Rough figures, taken from calculations and perturbed at random

crystal & symmetry & case & theory & remark & result \\
\hline
c-Si & - & B_Si-C_i complex & approximate HSE06 & - & energy lowering upon pairing, B_Si(-1) + C_i(0) → B_Si–C_i(-1) 1.28 eV \\
monoclinic Ga2O3 & - & Be replacing a Ga atom paired with Li in place of one Ga atom & approximate HSE06 & - & binding energy (positive if they attract) (Be_Ga(0) + Li_Ga(0) → Be_Ga–Li_Ga(0)) 0.58 eV \\
alpha-quartz SiO2 & P3221 & extra Cu atom between lattice sites next to the S_O substitutional defect & approximate HSE06 & - & charge-neutral pair binding energy 0.52 eV \\
HfZrO4 & Pc & Mg on Hf's site next to Mg on Hf's site, an ordered alloy & approximate HSE06 & the host may rearrange around Mg_Hf–Mg_Hf(0); the host may rearrange around Mg_Hf(0) & binding energy of the neutral pair 2.22 eV \\
monoclinic HfO2 & P21/c & empty O lattice site as a nearest neighbour of a single Zr atom replacing Hf & approximate HSE06 & - & binding energy (attraction positive) for Zr_Hf(-1) + v_O(-1) → Zr_Hf–v_O(-2) -0.08 eV \\